Rough figures, taken from calculations and perturbed at random.

The short answer is that the approximate PBE0 pairing energy for Sn_Hf^× + W_Hf^•• ⇌ (Sn_Hf-W_Hf)^•• (positive = bound) for the tin–tungsten complex (Sn_Hf–W_Hf) in monoclinic hafnium dioxide is 0.25 eV.
Approximate r2SCAN | the lithium–magnesium complex (Li_Al–Mg_Al) in wurtzite aluminium nitride | pairing energy for Li_Al′ + Mg_Al′ ⇌ (Li_Al-Mg_Al)′′ (positive = bound) | about -0.3 eV
The approximate HSE06 pairing energy for Fermi level at the host's own trapped electron's level (positive = bound) for the gallium–niobium complex (Ga_Ti–Nb_Ti) in rutile titanium(IV) oxide (P42/mnm) (remark: sensitive to the host's soft mode) is about 0.0 eV.
The entry for Hf on Al's site next to Hf on Al's site in wurtzite AlN (P63mc) records the approximate HSE06 pairing energy for Fermi energy at the conduction band edge (positive = bound) as 1.89 eV.
In the approximate PBE0 description of the silicon–vacancy complex (Si_B–V_N) in h-boron nitride (P63/mmc), the pairing energy for Si_B′ + V_N′ ⇌ (Si_B-V_N)′′ (positive = bound) is 3.30 eV.
Approximate PBE0 pairing energy for N_O^× + Cu_i^•• ⇌ (N_O-Cu_i)^•• (positive = bound) for the nitrogen–copper complex (N_O–Cu_i) in α-quartz silicon(IV) oxide (P3221): 1.3 eV.
Density functional theory with approximate HSE06 puts the pairing energy for Fermi energy at the conduction band edge (positive = bound) for the indium–manganese complex (In_Ga–Mn_Ga) in wurtzite gallium mononitride (P63mc) at about 0.26 eV.
We report the approximate HSE06 pairing energy for Fermi energy at the conduction band edge (positive = bound) for the antimony–nitrogen complex (Sb_Si–N_i) in diamond cubic elemental silicon as 0.90 eV.
For a system consisting of the nitrogen–nitrogen complex (N_O–N_O) in α-aluminium oxide (R-3c), the approximate r2SCAN pairing energy for N_O^× + N_O^• ⇌ (N_O-N_O)^• (positive = bound) is about 1.63 eV.
Approximate r2SCAN puts the pairing energy for Zr_In^• + O_i^• ⇌ (Zr_In-O_i)^•• (positive = bound) for the zirconium–oxygen complex (Zr_In–O_i) in bixbyite indium sesquioxide at about 0.1 eV.
In this work, the pairing energy for F_O^• + Mg_Zr′′ ⇌ (F_O-Mg_Zr)′ (positive = bound) for F on O's site next to Mg on Zr's site in monoclinic ZrO2 (P21/c) at the approximate PBE0 level is about 1.00 eV.
Here the pairing energy for Li_Ga′ + V_O^•• ⇌ (Li_Ga-V_O)^• (positive = bound) for the lithium–vacancy complex (Li_Ga–V_O) in monoclinic gallia is given by approximate PBE0 as 1.9 eV.
For the magnesium–nitrogen complex (Mg_Zn–N_O) in indium gallium zinc oxide (P2/m, ordered alloy), the pairing energy for Mg_Zn^× + N_O^× ⇌ (Mg_Zn-N_O)^× (positive = bound) expected from approximate r2SCAN is about -0.1 eV.
For the pairing energy for Fermi energy at the conduction band edge (positive = bound) of the carbon–magnesium complex (C_P–Mg_In) in zinc-blende indium monophosphide, approximate HSE06 yields about -0.6 eV.
In approximate PBE0, the pairing energy for F_O^• + V_Al′′′ ⇌ (F_O-V_Al)′′ (positive = bound) associated with the fluorine–vacancy complex (F_O–V_Al) in rhombohedral lanthanum aluminum oxide is 1.4 eV.
